A fitted model's guesses for known or invented materials (not calculations):

Compound  Space group  Method  Index of refraction n for 589 nm light
Rb3Pb(AsO4)2  C2/m  ML-r²SCAN shifted to the HSE06 gap  1.87
KPa2O5F  P4/mmm  ML-r²SCAN shifted to the HSE06 gap  1.89
Cs2PbBr4F2  I4/mmm  ML-r²SCAN+rVV10 shifted to the HSE06 gap  1.98
La2GdSbO7  Imma  ML-r²SCAN shifted to the HSE06 gap  2.00
Be2Sn2As3N  C2  ML-r²SCAN shifted to the HSE06 gap  3.94
Ca3CdBr2Cl6  C2/m  ML-r²SCAN+rVV10 shifted to the HSE06 gap  1.77
Cs3Hf2P5O18  Cc  ML-r²SCAN+rVV10 shifted to the HSE06 gap  1.64
BeS  P63/m  ML-r²SCAN shifted to the HSE06 gap with spin–orbit coupling  2.16
Zn2VO3(SbO4)  Cm  ML-r²SCAN shifted to the HSE06 gap  2.07
CaSiV2O8  Pm  ML-r²SCAN+U shifted to the HSE06 gap  2.04
Fe8O13F3  Pm  ML-r²SCAN+U shifted to the HSE06 gap  2.91
Cs2Na2TeSe  P4mm  ML-r²SCAN+rVV10 shifted to the HSE06 gap  2.14
BaSeO4  Cmce  ML-r²SCAN shifted to the HSE06 gap  1.70
(Ca2)ZrF5  Cmmm  ML-r²SCAN+rVV10 shifted to the HSE06 gap  1.89
MgHf(SO4)3  R3c  ML-r²SCAN shifted to the HSE06 gap  1.57
Rb2YInI6  I-42d  ML-r²SCAN+rVV10 shifted to the HSE06 gap  2.11
CsAlSnP2  R3m  an ML model of an independent-particle absorption spectrum (r²SCAN, shifted to G0W0's gap)  3.22
MnZn2Ga2P4  P21/c  ML-r²SCAN shifted to the HSE06 gap with spin–orbit coupling  3.97
Mg2MnO2(YO3)  Pbam  ML-r²SCAN+U shifted to the HSE06 gap  1.98
Te5H7C6S2N9O4  P21/c  ML-r²SCAN+rVV10 shifted to the HSE06 gap  2.51
SrCrAs2O7  P21/c  ML-r²SCAN+U shifted to the HSE06 gap  1.78
Ag10Si4Se13  P-1  ML-r²SCAN shifted to the HSE06 gap  3.10
RbInSe2  P42/m  ML-r²SCAN+rVV10 shifted to the HSE06 gap  2.33
Cs2Zr(AsO4)2  P-3  ML-r²SCAN shifted to the HSE06 gap  1.68
C12Ag14N2S6  P-1  ML-r²SCAN+rVV10 shifted to the HSE06 gap  3.02
Ge8H20N6P2  Cc  ML-r²SCAN+rVV10 shifted to the HSE06 gap  2.07
Sr2YInS5  Cmc21  ML-r²SCAN shifted to the HSE06 gap  2.43
NaScGeWO8  P212121  ML-r²SCAN shifted to the HSE06 gap  1.98
LiAgGeF6  P-31c  ML-r²SCAN shifted to the HSE06 gap  1.48
Rb2Tl2O3  C2/m  ML-r²SCAN+rVV10 shifted to the HSE06 gap  2.45
C6I14La2N2O8S4Zn  P21  ML-r²SCAN+rVV10 shifted to the HSE06 gap  2.29
LiRuV(P2O7)2  P1  ML-r²SCAN+U shifted to the HSE06 gap  1.82